Neural-network predictions.

ML-r²SCAN+rVV10 gives Mg₂(PO₄)Br (Ama2) a bulk modulus of 74 GPa.